# Machine-learning estimates for known or invented materials

formula  method  remark  mass density ρm [g/cc]
amorphous 56SnO₂-44GeO₂ (mol%)  ML-r2SCAN+rVV10  a learned potential made the glass  5.52
Fe₃₉B₂₀W₂₁Zr₂₀ amorphous alloy  ML-r2SCAN meta-GGA  a learned potential made the glass  9.86
amorphous Sb29Te61Se10  ML-r2SCAN+rVV10  a learned potential made the glass  5.79
a-Hf₀.₉₄B₀.₀₆O₁.₇₇N₀.₁₃₃  ML-r2SCAN+rVV10  a learned potential made the glass  9.31
amorphous 50Ta₂O₅-19.5Al₂O₃-30.5GeO₂ (mol%)  ML-r2SCAN+rVV10  a learned potential made the glass  6.19
amorphous Ni62Fe38  ML-r2SCAN meta-GGA  a learned potential made the glass  8.45
a-Zr₉Sn₈Se₈₃  ML-r2SCAN+rVV10  a learned potential made the glass  4.57
amorphous 85.1SiO₂-9.2K₂O-5.7Na₂O (mol%)  ML-r2SCAN+rVV10  a learned potential made the glass  2.24
a-Al₀.₆₉Ba₀.₂₆Si₀.₀₅O₀.₅₇₁N₀.₅₄₉  ML-r2SCAN+rVV10  a learned potential made the glass  3.96
a-Si₀.₅₅Ti₀.₃₉Y₀.₀₆O₀.₇₅N₀.₈₁₃  ML-r2SCAN+rVV10  a learned potential made the glass  3.47
amorphous 59.5TeO₂-19Ta₂O₅-21.4TiO₂ (mol%)  ML-r2SCAN+rVV10  a learned potential made the glass  5.96
amorphous 59.2La₂O₃-20ZrO₂-7.5Nb₂O₅-13.3SiO₂ (mol%)  ML-r2SCAN+rVV10  a learned potential made the glass  5.85
amorphous As21S79  ML-r2SCAN+rVV10  a learned potential made the glass  2.53
amorphous Al91Sc9 oxide  ML-r2SCAN+rVV10  a learned potential made the glass  3.22
amorphous Sb96Si4 oxide  ML-r2SCAN+rVV10  a learned potential made the glass  5.55
amorphous Ni79B21 oxide  ML-r2SCAN+rVV10  a learned potential made the glass  4.83
amorphous Ge32Sb21S47  ML-r2SCAN+rVV10  a learned potential made the glass  4.05
Fe₇₅Si₁₆B₆Hf₃ amorphous alloy  ML-r2SCAN meta-GGA  a learned potential made the glass  7.39
amorphous 78SiO₂·22HfO₂  ML-r2SCAN+rVV10  a learned potential made the glass  3.51
amorphous 94.2In₂O₃·5.8WO₃  ML-r2SCAN+rVV10  a learned potential made the glass  6.93
a-Si₀.₉₅Al₀.₀₅O₁.₄₁₂N₀.₃₇₅  ML-r2SCAN+rVV10  a learned potential made the glass  2.45
a-Ga₂₃In₁₁Se₆₆  ML-r2SCAN+rVV10  a learned potential made the glass  4.88
amorphous 92.5ZrO₂-7.5Ta₂O₅ (mol%)  ML-r2SCAN+rVV10  a learned potential made the glass  5.96
amorphous Al62Y32Si6 oxynitride with 65% N  ML-r2SCAN+rVV10  a learned potential made the glass  3.90
amorphous 36.1ZnO-36.1SiO₂-9.3Al₂O₃-18.6SnO₂ (mol%)  ML-r2SCAN+rVV10  a learned potential made the glass  4.16
amorphous Zn45In34Al21 oxide  ML-r2SCAN+rVV10  a learned potential made the glass  5.57
amorphous 50.4La₂O₃-27.1HfO₂-22.6GeO₂ (mol%)  ML-r2SCAN+rVV10  a learned potential made the glass  6.56
amorphous B50Ge45Al5 oxide  ML-r2SCAN+rVV10  a learned potential made the glass  2.82
amorphous Ga45Zn35Mg20 oxide  ML-r2SCAN+rVV10  a learned potential made the glass  4.88
amorphous 72SiO₂-28HfO₂ (mol%)  ML-r2SCAN+rVV10  a learned potential made the glass  3.90
Ga₆₈Ni₃₂ amorphous alloy  ML-r2SCAN meta-GGA  a learned potential made the glass  7.18
amorphous Fe36B31Co28Hf5  ML-r2SCAN meta-GGA  a learned potential made the glass  8.21